Surrogate-model predictions

compound  system  method  result
monoclinic HfO2  Nb_Hf-P_O pair  surrogate HSE06  binding energy with pair and constituents neutral 2.35 eV
4H-SiC  P on C's site next to Y on C's site  estimated HSE06  energy gain upon P_C(+1) + Y_C(-1) → P_C–Y_C(0) 0.34 eV